Neural-network predictions for real and hypothetical materials (not first-principles results):

- Ca3AlSb3 (Cmce): ML-r2SCAN+rVV10 phonon free energy Fph(50 K) 26.3 meV per atom
- tetragonal ordered MgTe0.5Se0.5 (I-42d): ML-r2SCAN+rVV10 phonon free energy Fph(50 K) 31.7 meV per atom
- monoclinic Ni2TiOF6 (Cc): ML-r2SCAN phonon free energy Fph(50 K) 57.3 meV per atom
- orthorhombic CsTe2O6 (Cmm2): ML-r2SCAN+rVV10 phonon free energy Fph(50 K) 62.1 meV per atom
- CuMnO3 (P1): ML-r2SCAN+U phonon free energy Fph(50 K) 71.2 meV per atom
- hexagonal AgCuSc2Se4 (P-6m2): ML-r2SCAN phonon free energy Fph(50 K) 25.9 meV per atom
- tetragonal Ni3GeS5 (P4/ncc): ML-r2SCAN phonon free energy Fph(50 K) 44.3 meV per atom
- cubic IrY2 (Fm-3m): ML-r2SCAN phonon free energy Fph(50 K) 19.4 meV per atom
- tetragonal KPdPSe4 (P42/mnm): ML-r2SCAN+rVV10 phonon free energy Fph(50 K) 29.6 meV per atom
- CdSbAt (P21/m): ML-r2SCAN phonon free energy Fph(50 K) 12.8 meV per atom
- monoclinic Ni7Al16SnO32 (Cm): ML-r2SCAN+U phonon free energy Fph(50 K) 83.1 meV per atom
- Ca2TeS (R3m): ML-r2SCAN+rVV10 phonon free energy Fph(50 K) 28.4 meV per atom
- orthorhombic RbPd2F5 (Imma): ML-r2SCAN phonon free energy Fph(50 K) 41.9 meV per atom
- SrMnO(BO3) (Pnma): ML-r2SCAN+U phonon free energy Fph(50 K) 85.2 meV per atom
- monoclinic Sr3In5As7 (Cm): ML-r2SCAN+rVV10 phonon free energy Fph(50 K) 22.7 meV per atom
- orthorhombic Nb2SnTe2O4 (Pbcn): ML-r2SCAN phonon free energy Fph(50 K) 49.0 meV per atom
- monoclinic La4CoSn2GeO12 (P21/c): ML-r2SCAN+U phonon free energy Fph(50 K) 55.7 meV per atom
- KP4N7 (C2/c): ML-r2SCAN phonon free energy Fph(50 K) 110.5 meV per atom
- triclinic Sr4MgHf2N6 (P-1): ML-r2SCAN phonon free energy Fph(50 K) 52.4 meV per atom
- TiPSe (P213): ML-r2SCAN phonon free energy Fph(50 K) 42.8 meV per atom
- CuZrF6 (P-31c): ML-r2SCAN phonon free energy Fph(50 K) 49.4 meV per atom
- orthorhombic NaBaNdGe3O9 (P212121): ML-r2SCAN phonon free energy Fph(50 K) 65.2 meV per atom
- monoclinic C2H12BrNNa2O8P2 (P21/m): ML-r2SCAN+rVV10 phonon free energy Fph(50 K) 184.5 meV per atom
- tetragonal CsAuF4 (I4/mcm): ML-r2SCAN phonon free energy Fph(50 K) 39.9 meV per atom
- tetragonal Cs2TlCrF6 (I4/m): ML-r2SCAN+U phonon free energy Fph(50 K) 35.5 meV per atom
- Fr3CsEu4Cl12F4 (Pnma): ML-r2SCAN phonon free energy Fph(50 K) 23.5 meV per atom
- orthorhombic CsPSeS2 (Immm): ML-r2SCAN+rVV10 phonon free energy Fph(50 K) 36.6 meV per atom
- triclinic Tl2YOsO7 (P-1): ML-r2SCAN phonon free energy Fph(50 K) 55.7 meV per atom
- Ni3(VO4)2 (Cmce): ML-r2SCAN+U phonon free energy Fph(50 K) 73.5 meV per atom
- AlPtPdO6 (P31m): ML-r2SCAN+U phonon free energy Fph(50 K) 78.6 meV per atom
- orthorhombic Pd4SnSb3 (Imm2): ML-r2SCAN phonon free energy Fph(50 K) 20.8 meV per atom
- hexagonal BaZnOSe (P63mc): ML-r2SCAN phonon free energy Fph(50 K) 33.2 meV per atom